{"compound": "bilayer Nb2CO2", "method": "ML-r2SCAN+rVV10", "remark": "this method failed a lab check", "reversible work of separation per unit interface area [J m⁻²]": 0.402}